Estimated by a model fitted to DFT

Task: estimate the ML-HSE06 result for a vacancy of Hf next to interstitial Mn in monoclinic HfO2.
Answer: energy gain upon v_Hf(-1) + Mn_i(+2) → v_Hf–Mn_i(+1) 5.28 eV